compound & functional & free energy of segregation to grain boundaries [eV] \\
\hline
titanium containing dissolved sulfur at 400 kelvin & ML-r2SCAN meta-GGA & -0.5 \\